Surrogate-model predictions for real and hypothetical materials (not first-principles results):

Al3Nb2Sc [P63/m, hexagonal] / ML-DFT (PBEsol) / electron-phonon resistivity at 300 K: 38.4 μΩ cm
Au5NaRu3Zn [P-6m2, hexagonal] / ML-DFT (PBEsol) / electron-phonon resistivity at 300 K: 15.0 μΩ cm